Estimates for ideal, clean interfaces

hexagonal Ti(10-11) grown on β-W(100) / estimated r2SCAN+rVV10 / ideal work of separation 5.68 J/m^2
hcp Os(10-11) grown on trigonal Ti2O(01-11) / estimated r2SCAN+rVV10 / ideal work of separation 5.2 J/m^2
cubic Ta3Al2C(110) grown on monoclinic HfO2(10-1) / estimated r2SCAN+rVV10 (remark: this method failed a lab check: work of separation) / ideal work of separation 2.3 J/m^2
Pmmn Ag3Sn(001) on Cmcm ZrSi2(001) / estimated r2SCAN+rVV10 / ideal work of separation 1.7 J/m^2
hexagonal YGa2(10-11) grown on rhombohedral Cs2O(0001) / estimated r2SCAN+rVV10 (remark: this method failed a lab check: work of separation) / ideal work of separation 0.47 J/m^2
tetragonal Ni3P(101) grown on orthorhombic RuGa2(010) / estimated r2SCAN+rVV10 (remark: this method failed a lab check: work of separation) / ideal work of separation 3.29 J/m^2
Ca(001)–ZrSi(210) interface / estimated r2SCAN+rVV10 (remark: this method has passed no lab check, and failed one on pairs that react) / ideal work of separation 1.69 J/m^2
Ni(001) on Ti5Si3(10−10) (Mn5Si3 structure) / estimated r2SCAN+rVV10 (remark: this method has passed no lab check, and failed one on pairs that react) / ideal work of separation 5.2 J/m^2
orthorhombic PtGe(011) grown on orthorhombic PdGe(011) / estimated r2SCAN+rVV10 / ideal work of separation 2.52 J/m^2
P4/mbm Ta3B2(111) on Pnma PtGe(101) / estimated r2SCAN+rVV10 / ideal work of separation 3.89 J/m^2
fcc Co(100) grown on zinc-blende AlSb(110) / estimated r2SCAN+rVV10 (remark: this method failed a lab check: work of separation) / ideal work of separation 2.2 J/m^2
hcp Os(10-11) grown on CsCl-type LiTl(110) / estimated r2SCAN+rVV10 / ideal work of separation 2.99 J/m^2